| Crystal | Space group | Case | Theory | Remark | Result |
|---|---|---|---|---|---|
| Mg1 Na3 O6 | No. 65 | - | ML-r2SCAN+U | - | bulk modulus 56 GPa |
| K2Te (110) (Fm-3m)/Bi2GeO5 (100) (Cmc2_1) interface | - | - | ML-r2SCAN+rVV10 with HSE06 band edges | - | valence band discontinuity ΔEv (positive if higher in K2Te) 1.62 eV |
| Ga1 Ir8 Ti3 | No. 123 | - | ML-r²SCAN | - | predicted VBM–CBM gap 0.00 eV |
| Hf3 N2 O3 | No. 63 | at 300 K | ML-r²SCAN | - | κL (isotopically pure) 15.8 W/m-K |
| AuPb2 on Si(111), with segregated O | - | - | ML-r²SCAN | - | specific interfacial energy -0.48 J m⁻² |
| amorphous Se82Bi18 oxide | - | - | ML-r2SCAN with HSE06's shift | a learned potential made the glass; this method failed a lab check | predicted Tauc gap 4.24 eV |
| La3Bi5O12 | P1 | - | ML-r²SCAN | - | clamped-ion permittivity ε∞ computed with the r2SCAN functional 4.84 |
| C2/m SrBi2O4(100) on Fd-3m ZnAl2O4(110), fit 2 | - | - | ML-r2SCAN+rVV10 with HSE06 band edges | - | valence band discontinuity ΔEv (positive if higher in SrBi2O4) 1.54 eV |
| non-crystalline Si0.5Mg0.45Y0.05O1.266N0.173 | - | - | ML-r2SCAN with HSE06's shift | a learned potential made the glass; this method failed a lab check | predicted Tauc gap 5.51 eV |
| Sr0.5Pb0.5HfO3/SrHf0.75Ti0.25O3 on KTaO3(001) | - | - | an ML model of a dielectric-dependent hybrid + SOC | this method failed a lab check | conduction band discontinuity ΔEc (positive if higher in SrHf0.75Ti0.25O3) -0.02 eV |
| In2 Se1 Te2 | No. 166 | neutral Se vacancy defect, Se-rich | ML-r²SCAN | - | defect formation energy 1.91 eV |
| AlBi2Pb2O8 | P1 | - | ML-r2SCAN+rVV10 | - | shear modulus G 39.8 GPa |
| Ra3SrTe4 | Cmmm | (010) surface, from the bulk band edges | ML-HSE | - | ionization energy 4.66 eV |
| amorphous Si71La29 oxynitride with 23% N | - | - | an ML model of a learned potential | - | ρ_mass 3.83 g/cm^3 |
| Gd4Cr2SbH3Se3O21 | P21/c | (10-2) surface, from the bulk band edges | ML-r²SCAN | - | ionization energy 5.98 eV |
| Hg1 Sc1 Zn4 | No. 187 | (10-10) face | ML-r²SCAN | - | surface formation energy 1.01 J m⁻² |